Surrogate-model predictions

Within surrogate r2SCAN, W interstitial with charge +4 in zinc-blende ZnTe is found to have a migration enthalpy of 1.5 eV.
Silver on the hafnium site next to lanthanum substituting for hafnium in monoclinic HfO2 was studied in ML-HSE06, where its complex binding energy, Ag_Hf(-1) + La_Hf(-1) → Ag_Hf–La_Hf(-2) equals 0.59 eV.